# Output of a DFT surrogate (not first-principles results)

Compound; Space group; System; Theory; Remark; Result
cubic PbSe(100)/orthorhombic Bi2SiO5(100) stack; -; -; ML-r2SCAN+rVV10 with HSE06 band edges; -; valence-band edge of PbSe above that of Bi2SiO5 2.9 eV
R3m GeTe(11-20) on Pnma LaYO3(110); -; -; ML-r2SCAN+rVV10 with HSE06 band edges; -; valence-band edge of GeTe above that of LaYO3 3.1 eV
GaGd2N3; No. 15; (010) surface; ML-r2SCAN+rVV10; -; surface energy 1.5 J m⁻²
Ba0.5Ca0.5Hf0.25Ti0.75O3/CaHfO3 interface, strained to KTa0.5Nb0.5O3 (001); -; -; an ML model of a dielectric-dependent hybrid + spin-orbit coupling; this method failed a lab check; valence-band edge of Ba0.5Ca0.5Hf0.25Ti0.75O3 above that of CaHfO3 0.5 eV
InMn2TlSe4; No. 121; absolute temperature 300 K; ML-r2SCAN+rVV10; -; isotopically pure lattice thermal conductivity 0.6 W/(m K)
monolayer MoTe2 supported on Ni(110); -; -; ML-r2SCAN+rVV10; -; ideal work of separation (unrelaxed) 1.5 J m⁻²
rock-salt LiF(100)/orthorhombic Cd2GeAs4(001) stack; -; -; ML-r2SCAN+rVV10 with HSE06 band edges; -; valence-band edge of LiF above that of Cd2GeAs4 -4.8 eV
a-Se14Si24Te62; -; -; ML-r2SCAN+rVV10; a learned potential made the glass; modulus of elasticity in tension 15 GPa
NbCl4F; No. 2; -; ML-r²SCAN; -; ion-clamped dielectric constant (r²SCAN) 3.3
Al2Ge2Se7; No. 44; -; ML-r2SCAN+rVV10; -; formation energy from the elements -0.6 eV/atom
AsV3O10; No. 89; -; ML-r2SCAN+rVV10; -; low-frequency dielectric constant 24
Pd3Y2P3; No. 62; (201) surface; ML-r²SCAN; -; surface energy 1.1 J m⁻²